ML-r2SCAN meta-GGA gives AsC2Ho4 in Cmcm a rms Fermi velocity of 3.16 ×10⁵ m/s.